| formula | symmetry | system | theory | remark | result |
|---|---|---|---|---|---|
| Cu₈₂Nb₁₈ metallic glass | - | - | ML-r²SCAN | a learned potential made the glass | density 8.80 g/cm³ |
| monolayer phosphorene on Ga(010) | - | - | ML-r2SCAN+rVV10 | - | unrelaxed work of separation 1.14 J/m² |
| Sn₃GaIn₂ | No. 65 | - | ML-r²SCAN | - | plasma frequency 8.97 eV |
| PtCuFeTa | No. 47 | - | ML-r²SCAN | - | plasma frequency 3.20 eV |
| Bi₂Sc₁₃Hf₃As₁₄ | No. 65 | - | ML-r²SCAN | - | formation energy -1.38 eV per atom |
| C₁₁H₁₃NO | No. 8 | - | ML-r²SCAN | - | electron effective mass 4.9 electron masses |
| ordered Ba₀.₅Sr₀.₅Mg₃Ge₂ | No. 38 | - | ML-r²SCAN | - | plasma frequency 0.74 eV |
| crystalline ScZrN₂–amorphous ZrO₂ interface | - | - | ML-r²SCAN | a learned potential made the glass; this method failed a lab check | effective work function 3.48 eV |
| Mo₂C(010)/Sr₂Ge(010) stack | - | - | ML-r2SCAN+rVV10 | this method failed a lab check | work of separation 2.29 J/m² |
| NO2(OH)·H2O | Pc | - | ML-r2SCAN+D4 | - | formation energy -0.67 eV per atom |
| BaSe(100)/Te₂SO₇(010) stack | - | - | ML-r2SCAN+rVV10 | this method failed a lab check | work of separation 0.19 J/m² |
| Sr₃GeO₅ | No. 130 | fluorine substitutional on oxygen, at the chemical potential limit most favorable to the defect | ML-r2SCAN with HSE06 band edges | further charges may be stable | formation energy with Fermi level in mid gap -0.31 eV |
| TiY₃N (100) surface | No. 221 | - | ML-r²SCAN | - | surface energy 1.05 J/m² |
| ThSe(100) on top of SrS(100) | - | - | ML-r2SCAN+rVV10 with HSE06 band edges | this method failed a lab check | electron barrier 0.24 eV |
| LiAsSe₂ | No. 9 | zinc substitutional on arsenic | ML-DD-RSH-CAM | further charges may be stable | transition level above valence band (0/-1) 0.44 eV |
| ZnCu₂SiTe₂S₂ | No. 5 | bismuth substitutional on silicon, at the chemical potential limit most favorable to the defect | ML-r2SCAN with HSE06 band edges | further charges may be stable | formation energy with Fermi level in mid gap 1.58 eV |
| BaLu2Te2S8 | R-3m | - | ML-rev-vdW-DF2 | - | predicted band gap 1.06 eV |
| La in Ni at 450 K | - | - | ML-r²SCAN | - | free energy of segregation to grain boundaries -2.20 eV |
| CoHfO3 | R-3 | neutral O vacancy, O-rich | ML-r2SCAN+U | - | formation energy 6.24 eV |
| Be₃Sb₂P₄ (112) surface | No. 119 | from the bulk band edges | ML-r2SCAN+rVV10 | - | ionization energy 4.98 eV |
| RuW on amorphous ZrO2 with 2 O/nm² between them | - | - | ML-r²SCAN | a learned potential made the glass; this method failed a lab check | effective work function 4.30 eV |
| BeTe(110)/SrSe(100) heterointerface | - | - | ML-r2SCAN+rVV10 with HSE06 band edges | - | valence offset (film less substrate) 0.31 eV |
| TiAl(101) on BaF2(111) (fluorite structure) | - | - | ML-r2SCAN+rVV10 with HSE06 band edges | - | electron barrier 2.25 eV |
| amorphous LuO₀.₆N₀.₆ gate dielectric on GaAs | - | - | ML-r2SCAN with hybrid band edges | a learned potential made the glass; this method failed a lab check | electron barrier 0.97 eV |